Learned estimates of DFT results for possibly hypothetical materials.

Within ML-r2SCAN+rVV10 shifted to the HSE06 gap, the manganese strontium telluride MnSrTe in Pca2_1, no. 29 is found to have a refractive index for 589 nm light polarised parallel to the c-axis of 3.25.
ordered Na0.75Li0.25N3 in P422, no. 89 was studied in ML-r2SCAN shifted to the HSE06 gap, where its refractive index for 589 nm light polarised parallel to the c-axis equals 1.69.
Within ML-r2SCAN shifted to the HSE06 gap, ZrOSe in I4/mmm, no. 139 is found to have a refractive index for 589 nm light polarised parallel to the c-axis of 3.29.
Within ML-r2SCAN shifted to the HSE06 gap, K2CdAg4P2Se9 in P1 is found to have a refractive index for 589 nm light polarised parallel to the c-axis of 2.74.
the strontium lead manganese oxide Sr3PbMn4O10 in Pmn2_1, no. 31 was studied in ML-r2SCAN+U shifted to the HSE06 gap, where its refractive index for 589 nm light polarised parallel to the c-axis equals 2.54.
LiGa2PN4 in I-4, no. 82 was studied in ML-r2SCAN shifted to the HSE06 gap, where its refractive index for 589 nm light polarised parallel to the c-axis equals 2.13.
FeSi3Ni4P6OsO28 in P-1, no. 2 was studied in ML-r2SCAN+U shifted to the HSE06 gap, where its refractive index for 589 nm light polarised parallel to the c-axis equals 1.83.
the strontium indium rhenium oxide Sr4InReO8 in Cmmm, no. 65 was studied in ML-r2SCAN shifted to the HSE06 gap, where its refractive index for 589 nm light polarised parallel to the c-axis equals 2.04.
FeHfF6 in Immm was studied in ML-r2SCAN+U shifted to the HSE06 gap, where its refractive index for 589 nm light polarised parallel to the c-axis equals 1.46.
Within ML-r2SCAN+rVV10 shifted to the HSE06 gap, the cesium sodium indium arsenide Cs2NaInAs2 in Ibam, no. 72 is found to have a refractive index for 589 nm light polarised parallel to the c-axis of 3.35.
Within ML-r2SCAN+U shifted to the HSE06 gap, BaLaFeMoO6 in Amm2, no. 38 is found to have a refractive index for 589 nm light polarised parallel to the c-axis of 2.34.
Within ML-r2SCAN+U shifted to the HSE06 gap, Mn2SnSiO6 in P-1, no. 2 is found to have a refractive index for 589 nm light polarised parallel to the c-axis of 1.88.
RbBaCrCl6 in C2/c was studied in ML-r2SCAN+U+rVV10 shifted to the HSE06 gap, where its refractive index for 589 nm light polarised parallel to the c-axis equals 1.73.
Within ML-r2SCAN shifted to the HSE06 gap, ZnVSbO6 in P-31c, no. 163 is found to have a refractive index for 589 nm light polarised parallel to the c-axis of 2.37.
Within ML-r2SCAN+rVV10 shifted to the HSE06 gap, the sodium bismuth antimonide Na3BiSb2 in Ibam, no. 72 is found to have a refractive index for 589 nm light polarised parallel to the c-axis of 4.00.
K2AsSi2 in Cmcm was studied in ML-r2SCAN+rVV10 shifted to the HSE06 gap, where its refractive index for 589 nm light polarised parallel to the c-axis equals 3.41.
Within ML-r2SCAN shifted to the HSE06 gap, the potassium sodium indium fluoride K2NaInF6 in Pc, no. 7 is found to have a refractive index for 589 nm light polarised parallel to the c-axis of 1.40.
Within ML-r2SCAN shifted to the HSE06 gap, RaRu(VO4)2 in P-3, no. 147 is found to have a refractive index for 589 nm light polarised parallel to the c-axis of 2.34.
AuAsTe2 in P2 was studied in ML-r2SCAN+rVV10 shifted to the HSE06 gap, where its refractive index for 589 nm light polarised parallel to the c-axis equals 4.86.
Bi4Te3S9O3 in Pmc2_1, no. 26 was studied in ML-r2SCAN shifted to the HSE06 gap + SOC, where its refractive index for 589 nm light polarised parallel to the c-axis equals 3.75.
Within ML-r2SCAN+U shifted to the HSE06 gap, K2Ni6Te3F26 in Cmm2 is found to have a refractive index for 589 nm light polarised parallel to the c-axis of 1.57.
Within ML-r2SCAN+rVV10 shifted to the HSE06 gap, LiGa2SbSe2 in I-4m2, no. 119 is found to have a refractive index for 589 nm light polarised parallel to the c-axis of 3.20.
BaCaSi in Pnma was studied in ML-r2SCAN shifted to the HSE06 gap, where its refractive index for 589 nm light polarised parallel to the c-axis equals 4.01.
KCeFe2Cl4F6 in Pnma, no. 62 was studied in ML-r2SCAN+U shifted to the HSE06 gap, where its refractive index for 589 nm light polarised parallel to the c-axis equals 1.66.